Estimated by a model fitted to DFT

magnesium oxide (100)/strontium disulfide (001) stack / ML-predicted r²SCAN+rVV10 / work of separation: 0.3 J/m2
osmium(0001)–fluorite-structured nickel disilicide (111) interface / ML-predicted r²SCAN+rVV10 (remark: this method has passed no lab check, and failed one on pairs that react) / work of separation: 4.2 J/m2
P-3m1 NiTe2(0001) on P63/mcm Ti5Si3(0001) / ML-predicted r²SCAN+rVV10 / work of separation: 2.3 J/m2
nickel germanide (001)/hafnium(10$\bar{1}$0) stack / ML-predicted r²SCAN+rVV10 / work of separation: 3.8 J/m2
CuAu(001)/sodium iodide (100) stack / ML-predicted r²SCAN+rVV10 (remark: this method failed a lab check: work of separation) / work of separation: 0.7 J/m2
zinc fluoride (100)/InGaSb$_{2}$(100) [zincblende (110)] stack / ML-predicted r²SCAN+rVV10 / work of separation: 0.4 J/m2
Pt$_{2}$Ge(10$\bar{1}$1)/tungsten monoboride (001) stack / ML-predicted r²SCAN+rVV10 / work of separation: 3.1 J/m2
strontium dialuminate (100)/cobalt(II) fluoride (101) stack / ML-predicted r²SCAN+rVV10 / work of separation: 1.1 J/m2
gold(100)/indium(001) stack / ML-predicted r²SCAN+rVV10 / work of separation: 2.1 J/m2
NdZn(110)/tetragonal yttrium disilicide (001) stack / ML-predicted r²SCAN+rVV10 / work of separation: 2.2 J/m2
Pd$_{4}$Se(001)/rubidium fluoride (100) stack / ML-predicted r²SCAN+rVV10 (remark: this method failed a lab check: work of separation) / work of separation: 0.6 J/m2
indium(001)/magnesium silicide (110) stack / ML-predicted r²SCAN+rVV10 (remark: this method failed a lab check: work of separation) / work of separation: 1 J/m2
cesium hexachlorostannate (110)/hafnium triselenide (10$\bar{1}$) stack / ML-predicted r²SCAN+rVV10 / work of separation: 0.3 J/m2
Pm-3m CsAu(110) on Fm-3m Xe(110) / ML-predicted r²SCAN+rVV10 / work of separation: 0.2 J/m2
Im-3m Ta(110) on Pm-3m YAg(110) / ML-predicted r²SCAN+rVV10 / work of separation: 3 J/m2
HgIn(01$\bar{1}$2)/ruthenium dioxide (100) stack / ML-predicted r²SCAN+rVV10 / work of separation: 1.4 J/m2
P6/mmm YB2(11-20) on Fm-3m Pd(111) / ML-predicted r²SCAN+rVV10 / work of separation: 4.1 J/m2
tin(100)/YCuO$_{2}$(11$\bar{2}$2) stack / ML-predicted r²SCAN+rVV10 (remark: this method failed a lab check: work of separation) / work of separation: 0.8 J/m2
hafnium carbide (100)/bismuth germanate (100) stack / ML-predicted r²SCAN+rVV10 (remark: this method failed a lab check: work of separation) / work of separation: 1.4 J/m2
barium zinc oxysulfide (010)/indium nitride (11$\bar{2}$0) stack / ML-predicted r²SCAN+rVV10 / work of separation: 0.8 J/m2
Fm-3m Co2MnSn(110) on Cmcm BaZnOS(110) / ML-predicted r²SCAN+rVV10 (remark: this method failed a lab check: work of separation) / work of separation: 1.6 J/m2
Ir$_{3}$Si(101)/tetragonal yttrium disilicide (001) stack / ML-predicted r²SCAN+rVV10 / work of separation: 4.4 J/m2
molybdenum disilicide (001)/tungsten mononitride (10$\bar{1}$0) stack / ML-predicted r²SCAN+rVV10 / work of separation: 1.9 J/m2
cubic niobium nitride (100)/Ta$_{4}$N$_{5}$(100) stack / ML-predicted r²SCAN+rVV10 / work of separation: 2.3 J/m2